Neural-network predictions for possibly hypothetical materials.

Calculations on Ca₄In₅Ga₁₄Si₆Pt₆ in I4mm with ML-DFT (r2SCAN) yield an Im ε_inter at ħω = 3 eV of 17.5.
With ML-DFT (r2SCAN), we obtain for IrAs₂ in Pnnm an Im ε_inter at ħω = 3 eV of 16.5.
Calculations on Cu₂Ti₂O₅Te₂ in I4/mmm with ML-r2SCAN+rVV10 yield an Im ε_inter at ħω = 3 eV of 5.67.
With ML-DFT (r2SCAN), we obtain for YZr₃Ga₂C₂ in P4mm an Im ε_inter at ħω = 3 eV of 13.3.
With ML-DFT (r2SCAN), we obtain for Al4CuGa in C2/c an Im ε_inter at ħω = 3 eV of 12.7.
With ML-DFT (r2SCAN), we obtain for Ni₃Cd in I4/mmm an Im ε_inter at ħω = 3 eV of 8.9.
Calculations on NiPd2Sn8 in P-1 with ML-DFT (r2SCAN) yield an Im ε_inter at ħω = 3 eV of 13.8.
Calculations on La2NiPd3In2 in P3m1 with ML-DFT (r2SCAN) yield an Im ε_inter at ħω = 3 eV of 9.6.
With ML-DFT (r2SCAN), we obtain for La₄AuSbO in Cmcm an Im ε_inter at ħω = 3 eV of 8.5.
Calculations on Zr₃GeC in Cmcm with ML-DFT (r2SCAN) yield an Im ε_inter at ħω = 3 eV of 12.9.
Calculations on La₂Pt₄Zn₃Sn in P4̄m2 with ML-DFT (r2SCAN) yield an Im ε_inter at ħω = 3 eV of 10.6.
Calculations on LaYCu₄ in F4̄3m with ML-DFT (r2SCAN) yield an Im ε_inter at ħω = 3 eV of 11.5.
Calculations on LaMg16Al12 in I-43m with ML-DFT (r2SCAN) yield an Im ε_inter at ħω = 3 eV of 8.8.
Calculations on GaPdCuAg in F4̄3m with ML-DFT (r2SCAN) yield an Im ε_inter at ħω = 3 eV of 6.34.
Calculations on AgIn8Mn5 in I-4 with ML-DFT (r2SCAN) yield an Im ε_inter at ħω = 3 eV of 12.5.
With ML-DFT (r2SCAN), we obtain for Cu₆PtGe in P4/mmm an Im ε_inter at ħω = 3 eV of 9.1.
Calculations on Ti₃GaFe₄Cu₂Pd₂N₆ in P3̄m1 with ML-DFT (r2SCAN) yield an Im ε_inter at ħω = 3 eV of 12.8.
Calculations on Y₅In₄Zn in P4/mmm with ML-DFT (r2SCAN) yield an Im ε_inter at ħω = 3 eV of 13.0.
With ML-DFT (r2SCAN), we obtain for SrAg₂Al₅ in Immm an Im ε_inter at ħω = 3 eV of 17.7.
With ML-DFT (r2SCAN), we obtain for Ti₅NbRh₄ in P4/mmm an Im ε_inter at ħω = 3 eV of 19.1.
Calculations on ordered Hf₀.₅Zr₀.₅Al₃ in P4/mmm with ML-DFT (r2SCAN) yield an Im ε_inter at ħω = 3 eV of 19.6.
With ML-DFT (r2SCAN), we obtain for Ca₂MgCu₂Sb₄Te₃Pd in R3̄m an Im ε_inter at ħω = 3 eV of 12.5.
Calculations on Ta6Nb3ZnCu6Ge3 in P63/mmc with ML-DFT (r2SCAN) yield an Im ε_inter at ħω = 3 eV of 16.1.
With ML-DFT (r2SCAN), we obtain for Zr₅Ge₆ in Immm an Im ε_inter at ħω = 3 eV of 16.8.
With ML-DFT (r2SCAN), we obtain for Ta₂TiAl₂Tl₃Rh in P3̄m1 an Im ε_inter at ħω = 3 eV of 17.0.
With ML-DFT (r2SCAN), we obtain for Al5V2Mo3Ru10 in P4/mmm an Im ε_inter at ħω = 3 eV of 28.8.
Calculations on La₄Pt₂Al₅ in P2/m with ML-DFT (r2SCAN) yield an Im ε_inter at ħω = 3 eV of 10.2.
Calculations on BaLuSn2Pd4 in P4mm with ML-DFT (r2SCAN) yield an Im ε_inter at ħω = 3 eV of 7.64.
With ML-DFT (r2SCAN), we obtain for SrCa₅Zn₁₂Au₆ in R3m an Im ε_inter at ħω = 3 eV of 6.26.
Calculations on ordered Cu₃Ga₀.₅Al₀.₅ in Pmm2 with ML-DFT (r2SCAN) yield an Im ε_inter at ħω = 3 eV of 9.0.
Calculations on V₇Sn₆ in R3̄m with ML-DFT (r2SCAN) yield an Im ε_inter at ħω = 3 eV of 16.3.
With ML-DFT (r2SCAN), we obtain for ordered Ta₀.₅Nb₂.₅Sb in P4̄m2 an Im ε_inter at ħω = 3 eV of 21.1.